Properties predicted by machine learning:

Within ML-r2SCAN+rVV10, Fr3Ag2BaCl9 in P-3m1 is found to have an ωp of 1.60 eV. Within ML-r2SCAN with HSE06's shift, amorphous Al0.89Zr0.11O0.761N0.529 (remark: a learned potential made the glass; this method failed a lab check) is found to have an estimated optical gap E_opt from Tauc extrapolation of 4.07 eV.